# Learned estimates of DFT results for materials that may not exist (not calculations)

Task: estimate the ML model of a dielectric-dependent hybrid + SOC result for KTa0.5Sb0.5O3/KTa0.75Nb0.25O3 on KNbO3(001) (remark: this method failed a lab check).
Answer: conduction band offset Ec(KTa0.75Nb0.25O3) − Ec(KTa0.5Sb0.5O3) -1.15 eV

Q: What does an ML model of a dielectric-dependent hybrid + SOC give for the junction between Sr0.5Pb0.5TiO3 and PbTiO3 on KNb0.5Sb0.5O3(001) (remark: this method failed a lab check)?
A: The conduction band offset Ec(PbTiO3) − Ec(Sr0.5Pb0.5TiO3) is -0.10 eV.

Task: estimate the ML model of a dielectric-dependent hybrid + SOC result for the junction between β-Al0.5In0.25Ga1.25O3 and β-Al0.5Ga1.5O3 on β-Al0.25Ga1.75O3(−201) (remark: this method failed a lab check).
Answer: conduction band offset Ec(β-Al0.5Ga1.5O3) − Ec(β-Al0.5In0.25Ga1.25O3) 0.09 eV

Task: estimate the ML model of a dielectric-dependent hybrid + SOC result for β-In0.25Ga1.75O3/β-Al0.5In0.5GaO3 on β-Al0.75In0.25GaO3(010) (remark: this method failed a lab check).
Answer: conduction band offset Ec(β-Al0.5In0.5GaO3) − Ec(β-In0.25Ga1.75O3) 0.13 eV

Q: What does an ML model of a dielectric-dependent hybrid + SOC give for the junction between SrSnO3 and YInO3 on AgTaO3(001) (remark: this method failed a lab check)?
A: The conduction band offset Ec(YInO3) − Ec(SrSnO3) is 1.23 eV.

Q: What does an ML model of a dielectric-dependent hybrid + SOC give for PbZr0.75Ti0.25O3/NaTa0.5Sb0.5O3 on SrTiO3(001) (remark: this method failed a lab check)?
A: The conduction band offset Ec(NaTa0.5Sb0.5O3) − Ec(PbZr0.75Ti0.25O3) is 0.58 eV.

Q: What does an ML model of a dielectric-dependent hybrid + SOC give for the junction between KTaO3 and NaSbO3 on K0.5Ag0.5TaO3(001) (remark: this method failed a lab check)?
A: The conduction band offset Ec(NaSbO3) − Ec(KTaO3) is -1.30 eV.

Task: estimate the ML model of a dielectric-dependent hybrid + SOC result for the junction between β-In0.25Ga1.75O3 and β-Al0.25In0.25Ga1.5O3 on β-Al0.5In0.25Ga1.25O3(001) (remark: this method failed a lab check).
Answer: conduction band offset Ec(β-Al0.25In0.25Ga1.5O3) − Ec(β-In0.25Ga1.75O3) 0.16 eV

Q: What does an ML model of a dielectric-dependent hybrid + SOC give for β-AlIn0.25Ga0.75O3/β-Al0.5In0.25Ga1.25O3 on β-AlGaO3(001) (remark: this method failed a lab check)?
A: The conduction band offset Ec(β-Al0.5In0.25Ga1.25O3) − Ec(β-AlIn0.25Ga0.75O3) is -0.37 eV.

Q: What does an ML model of a dielectric-dependent hybrid + SOC give for the junction between β-AlIn0.25Ga0.75O3 and β-Al1.5In0.25Ga0.25O3 on β-Ga2O3(001) (remark: this method failed a lab check)?
A: The conduction band offset Ec(β-Al1.5In0.25Ga0.25O3) − Ec(β-AlIn0.25Ga0.75O3) is 0.33 eV.

Task: estimate the ML model of a dielectric-dependent hybrid + SOC result for the junction between BiGaO3 and AgTa0.25Nb0.75O3 on SrTiO3(001) (remark: this method failed a lab check).
Answer: conduction band offset Ec(AgTa0.25Nb0.75O3) − Ec(BiGaO3) -0.86 eV

Task: estimate the ML model of a dielectric-dependent hybrid + SOC result for KTaO3/Ca0.5Pb0.5ZrO3 on SrZrO3(001) (remark: this method failed a lab check).
Answer: conduction band offset Ec(Ca0.5Pb0.5ZrO3) − Ec(KTaO3) 1.59 eV

Task: estimate the ML model of a dielectric-dependent hybrid + SOC result for the junction between β-Al0.5In0.25Ga1.25O3 and β-Al1.25In0.25Ga0.5O3 on β-In0.25Ga1.75O3(010) (remark: this method failed a lab check).
Answer: conduction band offset Ec(β-Al1.25In0.25Ga0.5O3) − Ec(β-Al0.5In0.25Ga1.25O3) 0.50 eV

Task: estimate the ML model of a dielectric-dependent hybrid + SOC result for the junction between NaNbO3 and SrTiO3 on KTa0.5Nb0.5O3(001) (remark: this method failed a lab check).
Answer: conduction band offset Ec(SrTiO3) − Ec(NaNbO3) 0.42 eV

Q: What does an ML model of a dielectric-dependent hybrid + SOC give for the junction between PbHfO3 and SrSnO3 on PbZr0.25Hf0.75O3(001) (remark: this method failed a lab check)?
A: The conduction band offset Ec(SrSnO3) − Ec(PbHfO3) is -0.88 eV.

Task: estimate the ML model of a dielectric-dependent hybrid + SOC result for the junction between KTaO3 and NaTaO3 on AgNbO3(001) (remark: this method failed a lab check).
Answer: conduction band offset Ec(NaTaO3) − Ec(KTaO3) 0.44 eV

Task: estimate the ML model of a dielectric-dependent hybrid + SOC result for the junction between KNbO3 and Ba0.5Sr0.5ZrO3 on NdScO3(001) (remark: this method failed a lab check).
Answer: conduction band offset Ec(Ba0.5Sr0.5ZrO3) − Ec(KNbO3) 2.21 eV

Task: estimate the ML model of a dielectric-dependent hybrid + SOC result for the junction between LaAl0.25In0.75O3 and Ba0.5Sr0.5TiO3 on K0.5Na0.5NbO3(001) (remark: this method failed a lab check).
Answer: conduction band offset Ec(Ba0.5Sr0.5TiO3) − Ec(LaAl0.25In0.75O3) -2.08 eV

Task: estimate the ML model of a dielectric-dependent hybrid + SOC result for the junction between AgTa0.25Nb0.75O3 and PbHfO3 on PbZr0.25Hf0.75O3(001) (remark: this method failed a lab check).
Answer: conduction band offset Ec(PbHfO3) − Ec(AgTa0.25Nb0.75O3) 1.14 eV

Task: estimate the ML model of a dielectric-dependent hybrid + SOC result for CaSnO3/PbSnO3 on Ba0.5Sr0.5HfO3(001) (remark: this method failed a lab check).
Answer: conduction band offset Ec(PbSnO3) − Ec(CaSnO3) -0.14 eV

Q: What does an ML model of a dielectric-dependent hybrid + SOC give for the junction between PbSnO3 and Ba0.5Pb0.5HfO3 on PbSnO3(001) (remark: this method failed a lab check)?
A: The conduction band offset Ec(Ba0.5Pb0.5HfO3) − Ec(PbSnO3) is 1.19 eV.

Q: What does an ML model of a dielectric-dependent hybrid + SOC give for NaTaO3/SrSnO3 on SrTiO3(001) (remark: this method failed a lab check)?
A: The conduction band offset Ec(SrSnO3) − Ec(NaTaO3) is -0.07 eV.

Task: estimate the ML model of a dielectric-dependent hybrid + SOC result for the junction between PbZrO3 and Sr0.5Pb0.5Sn0.75Ge0.25O3 on SrTiO3(001) (remark: this method failed a lab check).
Answer: conduction band offset Ec(Sr0.5Pb0.5Sn0.75Ge0.25O3) − Ec(PbZrO3) -0.71 eV

Task: estimate the ML model of a dielectric-dependent hybrid + SOC result for the junction between LaInO3 and KTa0.75Nb0.25O3 on PrScO3(001) (remark: this method failed a lab check).
Answer: conduction band offset Ec(KTa0.75Nb0.25O3) − Ec(LaInO3) -1.67 eV

Task: estimate the ML model of a dielectric-dependent hybrid + SOC result for the junction between β-Al1.5Ga0.5O3 and β-AlGaO3 on β-Al0.5Ga1.5O3(001) (remark: this method failed a lab check).
Answer: conduction band offset Ec(β-AlGaO3) − Ec(β-Al1.5Ga0.5O3) -0.39 eV

Task: estimate the ML model of a dielectric-dependent hybrid + SOC result for BaHf0.5Ti0.5O3/BaZrO3 on Ba0.5Sr0.5Zr0.75Sn0.25O3(001) (remark: this method failed a lab check).
Answer: conduction band offset Ec(BaZrO3) − Ec(BaHf0.5Ti0.5O3) 0.84 eV

Q: What does an ML model of a dielectric-dependent hybrid + SOC give for the junction between β-Al1.5Ga0.5O3 and β-Ga2O3 on β-Al0.5Ga1.5O3(001) (remark: this method failed a lab check)?
A: The conduction band offset Ec(β-Ga2O3) − Ec(β-Al1.5Ga0.5O3) is -1.33 eV.

Q: What does an ML model of a dielectric-dependent hybrid + SOC give for the junction between β-Al1.5Ga0.5O3 and β-Al0.75In0.5Ga0.75O3 on β-Al1.5Ga0.5O3(010) (remark: this method failed a lab check)?
A: The conduction band offset Ec(β-Al0.75In0.5Ga0.75O3) − Ec(β-Al1.5Ga0.5O3) is -1.77 eV.

Q: What does an ML model of a dielectric-dependent hybrid + SOC give for SrZr0.25Ge0.75O3/K0.5Ag0.5TaO3 on LaInO3(001) (remark: this method failed a lab check)?
A: The conduction band offset Ec(K0.5Ag0.5TaO3) − Ec(SrZr0.25Ge0.75O3) is -0.36 eV.

Task: estimate the ML model of a dielectric-dependent hybrid + SOC result for the junction between CaTiO3 and AgTaO3 on KTaO3(001) (remark: this method failed a lab check).
Answer: conduction band offset Ec(AgTaO3) − Ec(CaTiO3) 0.03 eV

Task: estimate the ML model of a dielectric-dependent hybrid + SOC result for β-Al0.25In0.25Ga1.5O3/β-Al0.75Ga1.25O3 on β-Al0.5Ga1.5O3(−201) (remark: this method failed a lab check).
Answer: conduction band offset Ec(β-Al0.75Ga1.25O3) − Ec(β-Al0.25In0.25Ga1.5O3) 0.52 eV

Task: estimate the ML model of a dielectric-dependent hybrid + SOC result for the junction between SrZr0.75Sn0.25O3 and AgNbO3 on PbHf0.75Ti0.25O3(001) (remark: this method failed a lab check).
Answer: conduction band offset Ec(AgNbO3) − Ec(SrZr0.75Sn0.25O3) -2.78 eV